Estimates from a network trained on simulations for real and hypothetical materials (not first-principles results)

With ML-HSE06, we obtain for a Br_O center in AlNO4 (space group P-1) (remark: further charges may be stable) an E_CBM - E(0/+) of 3.15 eV.

Calculations on C3H9B3Br9N3Si3 (space group R3c) with ML-r2SCAN+rVV10 shifted to the HSE06 gap yield a n(589 nm) of 1.77.

Calculations on CuYSrSe3 (space group Cmcm) with ML-r2SCAN shifted to the HSE06 gap yield a threshold energy for direct absorption of 1 per micrometer of 2.54 eV.

With ML-r2SCAN+rVV10, we obtain for Fm-3m NaF(100)/C2/c Y2SiO5(11-1) an interface dipole Δ of -1.25 eV.

With ML-r2SCAN+rVV10 and r2SCAN, we obtain for Ag4Ga2InAlTe8 (space group R32) an αe of 0.195.

Calculations on Rb2Zn2GePbSe6 (space group P21/c) with ML-r2SCAN + SOC yield a spin-splitting parameter α of the conduction band of 0.0000 eV Å.

Calculations on CsSSbO6 (space group Ima2) with ML-r2SCAN yield an estimated direct band gap with SOC of 2.68 eV.

With ML-r2SCAN+rVV10, we obtain for F-43m BeTe(111)B on Pm-3m ScF3(100) an interface dipole Δ of 0.20 eV.

Calculations on MgCa2Br2Cl4 (space group Immm) with ML-r2SCAN shifted to the HSE06 gap yield an estimated absorption edge offset above Eg of 0.276 eV.

With ML-r2SCAN, we obtain for Ag3Ni4Ti3Mg3Yb (space group Cmmm) an ε2 at 1.25 eV excluding the intraband (Drude) term of 26.3.

With ML-r2SCAN, we obtain for Ba5SiO12P2 (space group P212121) a bandgap (r2SCAN, SOC not included) of 5.00 eV.

Calculations on Mn2SbO6 (space group P42nm) with ML-r2SCAN+U yield a bandgap pressure coefficient αP of 0 meV/GPa.

With ML-r2SCAN, we obtain for NaMn2AgO8 (space group P-1) a sum of IR intensities of 6009 km/mol.

With ML-r2SCAN, we obtain for Ir3Sn6Ni3In3Mg8 (space group Cmcm) an absorption cross section per unit volume of a small sphere in water from 700 to 1350 nm of 5.14 μm²/μm³.

With ML-r2SCAN+rVV10 and r2SCAN, we obtain for Cd2BaS3 (space group Cmc21) a frequency of the highest polar LO mode of 321 cm-1.

Calculations on Zr3Mn4As2 (space group C2/m) with ML-r2SCAN yield an ε1 at 633 nm of 2.9.